These calculated values have been blurred a little, so none is exact.

Checked the approximate r²SCAN three-dimensional diffusion barrier (upper limit) for nitrogen hopping between interstitial positions in monoclinic HfO₂ (hafnium oxide) (P2₁/c, #14, monoclinic, 3- charge state) (remark: The r2SCAN search in 96 sites also met a path whose top is at only about 1.3 eV) and got about 2.8 eV.
Based on approximate r²SCAN, the three-dimensional diffusion barrier (upper limit) for H migration by the interstitial mechanism in WSe2 (P63/mmc, bulk 2H, charge +1) is estimated at 1.2 eV.
Evaluating the three-dimensional diffusion barrier (upper limit) for hafnium hopping between interstitial positions in hexagonal GaN (gallium nitride) (P6₃mc, #186, wurtzite, 4+ charge state) (remark: In r2SCAN a form with the displaced host atom further from the guest, or the host further rearranged, lies up to 0.2 eV below the lowest compact form) with approximate r²SCAN gives 2.3 eV.
Approximate r²SCAN three-dimensional diffusion barrier (upper limit) for V_Si-mediated P_Si diffusion in hexagonal SiC (silicon carbide) (P6₃mc, #186, 4H, 2- charge state, unpaired electrons: 1): about 4.14 eV.
In the case of P migration by the interstitial mechanism in SiC (P63mc, 4H, charge -1), the three-dimensional diffusion barrier (upper limit) from approximate r²SCAN is about 2.22 eV.
Note that the approximate r²SCAN three-dimensional diffusion barrier (upper limit) for titanium hopping between interstitial positions in hexagonal GaN (gallium nitride) (P6₃mc, #186, wurtzite, 2+ charge state, unpaired electrons: 2) (remark: If the spin changes on the way, to 0 unpaired electrons, the barrier in r2SCAN could be as low as 1.26 eV; If the spin changes on the way, to 0 unpaired electrons, the barrier in HSE06 could be as low as 1.52 eV) is about 2.15 eV.
If you need the three-dimensional diffusion barrier (upper limit) for potassium hopping between interstitial positions in hexagonal GaN (gallium nitride) (P6₃mc, #186, wurtzite, 1+ charge state), approximate r²SCAN gives 1.6 eV.
Based on approximate r²SCAN, the three-dimensional diffusion barrier (upper limit) for V_Al-mediated Fe_Al diffusion in hexagonal AlN (aluminum nitride) (P6₃mc, #186, wurtzite, 3- charge state, unpaired electrons: 5) is estimated at 3.02 eV.
Within approximate r²SCAN, the three-dimensional diffusion barrier (upper limit) for hydrogen hopping between interstitial positions in hexagonal WSe₂ (tungsten diselenide) (P6₃/mmc, #194, bulk 2H, 1+ charge state) comes to about 1.06 eV.
For P migration by the interstitial mechanism in LiTaO3 (R3c, rhombohedral, charge +3), approximate r²SCAN gives the three-dimensional diffusion barrier (upper limit) as about 3.88 eV.
Within the approximate r²SCAN approximation, the three-dimensional diffusion barrier (upper limit) for Be migration by the interstitial mechanism in HfO2 (P21/c, monoclinic, charge +2) takes the value 3.34 eV.
As for titanium hopping between interstitial positions in monoclinic Ga₂O₃ (gallium oxide) (C2/m, #12, β-phase, 2+ charge state) (remark: In r2SCAN a form with the displaced host atom further from the guest, or the host further rearranged, lies up to 0.2 eV below the lowest compact form; In r2SCAN, at the highest saddle, a mostly filled level lies 0.21 eV above the host's conduction edge, so with that method's gap the defect may not hold this charge there; The program warned of excitonic_instability at the lowest form or on the highest hop, so an electronic state may not be the lowest; At the highest saddle the closed shell isn't the lowest electronic state), the upper limit on E_mig for (1 0 0) in-plane diffusion with approximate r²SCAN comes out at about 1.68 eV.
Using approximate r²SCAN, we find that the upper limit on E_mig for (0 0 1) in-plane diffusion for tin hopping between interstitial positions in monoclinic InGaZnO₄ (IGZO) (P2/m, #10, ordered crystalline, 2+ charge state) (remark: r2SCAN's barrier changed by -0.48 eV from the smaller supercell to the larger, so it may not be converged in the cell's size; In r2SCAN a form with the displaced host atom further from the guest, or the host further rearranged, lies up to 0.3 eV below the lowest compact form) is about 1.49 eV.
The approximate r²SCAN number for the three-dimensional diffusion barrier (upper limit) of V_O-mediated C_O diffusion in hexagonal BeO (beryllium oxide) (P6₃mc, #186, wurtzite, neutral charge state) is about 3.57 eV.
The three-dimensional diffusion barrier (upper limit) obtained with approximate r²SCAN for carbon hopping between interstitial positions in trigonal La₂O₃ (lanthanum oxide) (P3̄m1, #164, hexagonal, 2- charge state) is about 2.42 eV.
